{"formula": "Au in the Ir matrix (T = 600 K)", "xc": "ML-r²SCAN", "free energy of solute segregation to grain boundaries [eV]": -0.70}
{"formula": "Au in the Ru matrix (T = 600 K)", "xc": "ML-r²SCAN", "free energy of solute segregation to grain boundaries [eV]": -0.70}